Surrogate-model predictions

Within ML-predicted HSE06, the Nb-on-Hf substitution paired with W substituting for Hf at nearest-neighbour distance in monoclinic HfO2 in P21/c is found to have a reaction energy gain for Nb_Hf(-1) + W_Hf(0) → Nb_Hf–W_Hf(-1) of 0.08 eV.